Predictions of a model fitted to DFT for real and hypothetical materials (not calculations):

1. AlCu₇LaPr₇Si₈ in P2: ML-DFT (r2SCAN) plasma frequency 2.04 eV